Neural-network predictions (not simulated directly):

Calculations on glassy Co$_{44}$Zr$_{33}$Si$_{23}$ (at.%) with ML-r2SCAN meta-GGA (remark: a learned potential made the glass) yield an energy of formation of -0.40 eV/atom. Calculations on Zn$_{16}$NS$_{15}$(111) surface (Fmm2, #42) with ML-r2SCAN meta-GGA yield a surface formation energy of 0.65 J/m². With ML-r2SCAN meta-GGA, we obtain for YZnInSe2S2 (P21/c) (remark: without LO-TO splitting) a highest phonon wavenumber at q = 0 (without LO–TO splitting) of 338 cm-1. With ML-r2SCAN meta-GGA, we obtain for tetragonal TaV2AuN (P4/mmm) a shear modulus of elasticity of 120 GPa. Calculations on Rb$_{2}$NaMnS$_{4}$(10-1) surface (P2$_{1}$/m, #11) (from the bulk band edges) with ML-HSE06 hybrid DFT yield a VBM depth below vacuum of 4.59 eV. Calculations on SrTiO$_{2}$ (R-3m, #166) with ML-r2SCAN meta-GGA (remark: without LO-TO splitting) yield a highest phonon wavenumber at q = 0 (without LO–TO splitting) of 517 cm-1. With ML-r2SCAN meta-GGA, we obtain for Pt$_{6}$AgB$_{3}$ (Cm, #8) a free-carrier plasma frequency of 3.89 eV. With ML-r2SCAN+rVV10, we obtain for amorphous In50Sn28Zn22 oxide (remark: a learned potential made the glass) a density (d) of 6.61 g/cm3. With ML-r2SCAN+rVV10, we obtain for C20H14Co (P-1) a shear modulus of elasticity of 7.2 GPa. With ML-r2SCAN meta-GGA, we obtain for CuS2 on In2AsP(110) an interface energy of -0.03 J/m². Calculations on P-6m2 TaN(10-11) on I-42m NiSi3P4(100) with ML-r2SCAN+rVV10 with HSE06 band edges (remark: this method failed a lab check) yield a Schottky barrier Φ$_{n}$ of 0.60 eV. Calculations on a-SiO$_{2}$/a-HfO$_{2}$ (oxide layer: 75% Sr + 25% Sn) with ML-r2SCAN meta-GGA (remark: a learned potential made the glass; this method failed a lab check; the HfO2 is largely crystalline) yield a V$_{th}$ shift of -0.914 V. Calculations on NaAgZn$_{2}$P$_{2}$S$_{6}$ (I222, #23) with ML-r2SCAN meta-GGA yield a shear modulus of elasticity of 17.7 GPa. With ML-r2SCAN+U, we obtain for LaTi$_{7}$MnTl$_{7}$O$_{28}$ (C2/c, #15) a shear modulus of elasticity of 77 GPa. With ML-r2SCAN meta-GGA, we obtain for L21 ErAu$_{2}$In (remark: without LO-TO splitting) a highest phonon wavenumber at q = 0 (without LO–TO splitting) of 122 cm-1. Calculations on Ge/Si0.84375Ge0.15625 on In0.1875Al0.1875Ga0.625As(110) with ML-HSE06+SOC (remark: this method failed a lab check) yield an E$_{v}$(Ge) - E$_{v}$(Si$_{0.84375}$Ge$_{0.15625}$) of 0.48 eV. Calculations on Lu$_{2}$Si$_{4}$O$_{11}$ (C222$_{1}$, #20) with ML-r2SCAN meta-GGA yield a static dielectric constant ε$_{0}$ of 7.1. Calculations on a neutral missing Al atom in Al$_{3}$ScO$_{6}$ (R-3, #148) (Al-rich) with ML-r2SCAN meta-GGA yield a ΔE$_{f}$ of 12.61 eV. Calculations on a vanadium dopant on a Cu site in CuAu-ordered CuAlS$_{2}$ (in the growth that favours it most) with ML-r2SCAN with HSE06 band edges (remark: further charges may be stable) yield a defect formation energy E^f for a mid-gap Fermi level of 1.90 eV. With ML-DFT (PBEsol), we obtain for ScZr$_{2}$In(100) surface (I4/mmm, #139) an electron work function of 3.72 eV. With ML-r2SCAN meta-GGA, we obtain for a dilute Y solute in W (Pm-3n) an enthalpy of solution from the pure element of 2.91 eV. Calculations on amorphous SiO2/HfO2 with an oxide layer of 75% Mo and 25% Tc with ML-r2SCAN meta-GGA (remark: a learned potential made the glass; this method failed a lab check; the HfO2 is largely crystalline) yield a V$_{th}$ shift of -0.227 V. Calculations on the (011) surface of La6Ag5Zn (Immm) with ML-r2SCAN meta-GGA yield an electron work function of 2.80 eV. With ML-r2SCAN meta-GGA, we obtain for ScPd$_{3}$ on an InP(110) substrate an interface energy of 0.24 J/m².